Estimates from a network trained on simulations for real and hypothetical materials:

Crystal, Symmetry, Theory, Result
Na₄Sr₃LiSe₄O₄, P6₃mc, ML-DFT-r2SCAN, enthalpy of formation -1.86 eV per atom
Nd₂Pt₃Ge₄, Cmce, ML-DFT-r2SCAN, bulk modulus K 130 GPa
Zr₆Al₅N₉, Pm, ML-r2SCAN+rVV10, shear modulus 140 GPa
LaV₂Ag₂Pd₄Au, Ima2, ML-DFT-r2SCAN, estimated energy band gap 0.00 eV